## Nd3Y4Pt3 (space group P63mc, hexagonal)
ML-r²SCAN results
bulk modulus B_0: 62 GPa

## Cr7N (space group Cmme)
ML-r²SCAN results
bulk modulus B_0: 113 GPa

## Sc11Zn2In21Pd (space group P-1)
ML-r²SCAN results
bulk modulus B_0: 70 GPa

## La4MgSb2 (space group I-42d, tetragonal)
ML-r2SCAN+rVV10 results
bulk modulus B_0: 48.3 GPa

## NiP4O11 (space group P-1, triclinic)
ML-r2SCAN+U results
bulk modulus B_0: 40.3 GPa

## Ba5Sc3Te6Se2 (space group R-3m, rhombohedral)
ML-r²SCAN results
bulk modulus B_0: 41.0 GPa

## ScFSnGa (space group P4mm, tetragonal)
ML-r²SCAN results
bulk modulus B_0: 67 GPa

## Sc6SrP2 (space group P-62m, hexagonal)
ML-r²SCAN results
bulk modulus B_0: 65 GPa

## Cd2Pd3Pt9Rh3 (space group R-3m, rhombohedral)
ML-r²SCAN results
bulk modulus B_0: 221 GPa

## Y4Ru3Pt (space group Pmmm, orthorhombic)
ML-r²SCAN results
bulk modulus B_0: 123 GPa

## KTi2VS6 (space group P-31m, trigonal)
ML-r²SCAN results
bulk modulus B_0: 31.1 GPa

## Rb12Y3CuO4 (space group Pna21, orthorhombic)
ML-r²SCAN results
bulk modulus B_0: 8.9 GPa

## Li2HfTeO6 (space group Pnn2, orthorhombic)
ML-r2SCAN+rVV10 results
bulk modulus B_0: 126 GPa

## TiAl12Zn6Fe4 (space group Pmc21, orthorhombic)
ML-r²SCAN results
bulk modulus B_0: 108 GPa

## C6H3SnN2O5 (space group C2/c, monoclinic)
ML-r2SCAN+rVV10 results
bulk modulus B_0: 26.0 GPa

## Ta2Mn4Fe2W2C3 (space group P4mm)
ML-r²SCAN results
bulk modulus B_0: 203 GPa